Calculated results with some random noise added

At the approximate HSE level, the complex formed by a H interstitial defect and a Sc substitutional on Si in 4H-SiC in P63mc shows an Eb for Sc_Si⁻¹ + H_i⁻¹ -> (Sc_Si-H_i)⁻² (positive = bound) of 0.3 eV.
At the approximate HSE level, the complex formed by a Cr interstitial defect and Sn on a lattice site in diamond cubic Si in Fd-3m shows an Eb for Sn_Si⁰ + Cr_i⁺¹ -> (Sn_Si-Cr_i)⁺¹ (positive = bound) of -0.15 eV.
According to approximate HSE, the complex formed by a Mg substitutional on Zr and a Mg substitutional on Zr in monoclinic ZrO2 (remark: the host may rearrange around Mg_Zr–Mg_Zr(0)) has an Eb for neutral defects (positive = bound) of 0.77 eV.
According to approximate HSE, the complex formed by a N vacancy defect and a S substitutional on N in c-BN (remark: S_N–v_N(0) can rearrange into a lower defect; S_N–v_N can rearrange into a lower defect; v_N can rearrange into a lower defect) has an Eb for neutral defects (positive = bound) of 2.99 eV.
According to approximate HSE, the complex formed by an Al vacancy defect and a Si substitutional on Al in wurtzite AlN (remark: v_Al can rearrange into a lower defect) has an Eb for Si_Al⁺¹ + Vac_Al⁰ -> (Si_Al-Vac_Al)⁺¹ (positive = bound) of 0.42 eV.
At the approximate HSE level, the complex formed by a H interstitial defect and a N substitutional on O in m-HfO2 (remark: the host may rearrange around N_O–H_i(+6); N_O–H_i(+6) may not be converged; the host may rearrange around N_O(+6); N_O(+6) may not be converged) shows an Eb for Fermi level at the host's own trapped hole's level (positive = bound) of -0.73 eV.